These calculated values have been blurred a little, so none is exact

With approximate HSE06, we obtain for the Ti_Al-H_i pair in wurtzite AlN a complex binding energy, Ti_Al(+1) + H_i(+1) → Ti_Al–H_i(+2) of -0.31 eV.
With approximate HSE06, we obtain for N in place of one O atom next to Zn substituting for Sn in cassiterite (SnO2) an energy released by the reaction N_O(+2) + Zn_Sn(0) → N_O–Zn_Sn(+2) of 5.56 eV.
Calculations on the Al_Hf-Sr_Hf pair in polar orthorhombic HfO2 with approximate HSE06 (remark: the host may rearrange around Al_Hf–Sr_Hf(-1)) yield a binding energy (attraction positive) for Al_Hf(-1) + Sr_Hf(0) → Al_Hf–Sr_Hf(-1) of 1.78 eV.
Calculations on the nearest-neighbour configuration of O at an interstitial site and a single Ge atom replacing Ga in β-Ga2O3 in C2/m with approximate HSE06 yield a binding energy of the -1 complex of 1.01 eV.
With approximate HSE06, we obtain for the N_O-V_O complex in theta-Al2O3 a pair binding energy (N_O(-1) + v_O(0) → N_O–v_O(-1)) of -0.39 eV.
With approximate HSE06, we obtain for Al on C's site next to N on C's site in diamond (C) a binding energy evaluated at mid-gap of 3.36 eV.
Calculations on the nearest-neighbour configuration of a vacancy on the O sublattice and the Zr_Si substitutional defect in alpha-quartz SiO2 with approximate HSE06 yield a binding energy (positive if they attract) (Fermi level at mid-gap) of 0.44 eV.
Calculations on Na on Sr's site next to a vacancy of Sr in tetragonal SrTiO3 with approximate HSE06 (remark: sensitive to the host's soft mode; the perfect host can distort, which the reference lacks; the host may rearrange around Na_Sr–v_Sr(0); the host may rearrange around v_Sr(0)) yield a binding energy (attraction positive) for Na_Sr(-1) + v_Sr(0) + h⁺ → Na_Sr–v_Sr(0) of 0.43 eV.
Calculations on a single N interstitial as a nearest neighbour of the H_i defect in wurtzite GaN with approximate HSE06 yield a binding energy, neutral complex from neutral partners of 3.47 eV.
With approximate HSE06, we obtain for S on As's site next to interstitial H in In0.5Ga0.5As, with In and Ga in alternate (001) planes (the real alloy is mostly random) a binding energy (positive if they attract) (Fermi level at the valence band's top) of -0.41 eV.
With approximate HSE06, we obtain for the nearest-neighbour pair of Cl on the C sublattice and As substituting for Si in 4H-SiC (remark: As_Si–Cl_C(+4) may not be converged) an energy lowering upon pairing, As_Si(+1) + Cl_C(+3) → As_Si–Cl_C(+4) of -2.6 eV.
Calculations on substitutional Sr on the Hf site next to W at a site normally held by Hf in Hf0.5Zr0.5O2 in hafnia's polar orthorhombic form, with Hf and Zr in alternate (001) planes with approximate HSE06 yield a E_B (neutral) of 4.79 eV.
With approximate HSE06, we obtain for a complex of In substituting for Si and a Ni_i interstitial in silicon a fixed-charge binding energy (q = -1) of 0.25 eV.
With approximate HSE06, we obtain for P on the Te sublattice as a nearest neighbour of the Ga_Cd substitutional defect in zinc-blende CdTe a binding energy (Fermi level at the conduction band's bottom) of 0.35 eV.
With approximate HSE06, we obtain for the Al_Zn-V_S pair in zinc-blende ZnS in F-43m a charge-neutral pair binding energy of 0.28 eV.
Calculations on the La_Hf-La_Hf pair in HfSiO4 in I41/amd with approximate HSE06 yield a binding energy for La_Hf(-1) + La_Hf(-1) → La_Hf–La_Hf(-2) of -0.1 eV.